Approximate values from a learned model for materials that may not exist (not simulated directly).

Calculations on orthorhombic RbLuPtTeO₇ (#46) with ML-HSE06 yield an ε_∞ of 4.12.

With ML-HSE06, we obtain for trigonal SrNbAsO₆ (#149) an ε_∞ of 3.58.

With ML-HSE06, we obtain for SrVZnP3N8 (P-31m) an ε_∞ of 5.48.

Calculations on orthorhombic TlScHfSe₄ (#62) with ML-r2SCAN yield an electronic part of the relative permittivity at the r²SCAN level of 8.9.

Calculations on orthorhombic Cs₂Zr₃MnCl₁₂ (#35) with ML-HSE06 yield an ε_∞ of 3.35.

With ML-r2SCAN, we obtain for monoclinic Ag₂LuGaO₄ (#12) an electronic part of the relative permittivity at the r²SCAN level of 5.17.

With ML-r2SCAN, we obtain for C9H17NO6 (P-1) an ε_∞ of 2.44.

Calculations on CsSnSe2S (P-1) with ML-r2SCAN and r2SCAN+rVV10 yield an ε_∞ of 5.12.

With ML-HSE06, on the structure from r2SCAN, we obtain for cubic KBaScWO₆ (#216) an ε_∞ of 4.40.

Calculations on triclinic BaRaIBrF₂ (#2) with ML-r2SCAN yield an ε_∞ of 3.14.

Calculations on triclinic RbTlZn₂Cr₂F₁₂ (#2) with ML-r2SCAN+U and HSE06 yield an ε_∞ of 2.43.

With ML-r2SCAN, we obtain for triclinic SrLaZnSbO₆ (#2) an ε_∞ of 4.19.

Calculations on SmZn2H7 (Pna21) with ML-HSE06 yield an ε_∞ of 5.16.

With ML-r2SCAN+U and HSE06, we obtain for monoclinic Sr₈Fe₂Ru₂O₁₃ (#12) an ε_∞ of 4.53.

Calculations on monoclinic YScGa₄S₈ (#15) with ML-r2SCAN yield an electronic part of the relative permittivity at the r²SCAN level of 6.06.

Calculations on BaAl2S4 (P4/nbm) with ML-r2SCAN and r2SCAN+rVV10 yield an ε_∞ of 4.12.

Calculations on monoclinic Sr₃Ag₂S₄ (#12) with ML-r2SCAN and r2SCAN+rVV10 yield an ε_∞ of 5.39.

With ML-r2SCAN, we obtain for monoclinic Sr₂MgGe₂As₄O₁₅ (#13) an ε_∞ of 3.07.

With ML-HSE06, we obtain for monoclinic MgIn₂GeP₄ (#13) an ε_∞ of 9.0.

With ML-r2SCAN, we obtain for tetragonal K₂(N₃)Br (#127) an electronic part of the relative permittivity at the r²SCAN level of 2.55.

Calculations on monoclinic barium yttrium oxide (#5) with ML-r2SCAN yield an ε_∞ of 3.91.

Calculations on monoclinic Mg₃PtO₂(BO₃)₂ (#12) with ML-r2SCAN yield an ε_∞ of 3.84.

Calculations on Na2TlTeAsS4 (P-1) with ML-r2SCAN yield an electronic part of the relative permittivity at the r²SCAN level of 5.79.

With ML-HSE06, we obtain for monoclinic IrSe₂Br₃ (#8) an ε_∞ of 6.28.

With ML-r2SCAN, we obtain for alpha-cadmium indium selenide an electronic part of the relative permittivity at the r²SCAN level of 6.68.

Calculations on Sr4RhTaO8 (Cmmm) with ML-HSE06 yield an ε_∞ of 4.23.

Calculations on RaBPO5 (P3221) with ML-r2SCAN yield an electronic part of the relative permittivity at the r²SCAN level of 2.78.

Calculations on monoclinic Li₃CrAs₂Se₃S₃ (#10) with ML-HSE06 yield an ε_∞ of 9.2.

Calculations on Ba2YFeO5 (P21/c) with ML-HSE06 yield an ε_∞ of 3.81.

Calculations on rhombohedral SrMn(BO₃)₂ (#148) with ML-r2SCAN+U and HSE06 yield an ε_∞ of 3.91.

With ML-r2SCAN, we obtain for rhombohedral Rb₃B₆O₁₀Cl (#160) an ε_∞ of 2.46.

Calculations on CoWO3(SeO4) (Pbcm) with ML-HSE06 yield an ε_∞ of 3.59.